Neural-network predictions for real and hypothetical materials.

compound	symmetry	theory	shear modulus μ [GPa]
Ag$_2$In$_2$Bi	P4/mbm	ML-r2SCAN	10.2
Sr$_2$Rh$_5$Co	I4mm	ML-r2SCAN	39.2
BaAgS	P213	ML-PBEsol	12.0
BaSrCa$_2$As$_4$O$_{14}$	I-4m2	ML-r2SCAN	32.8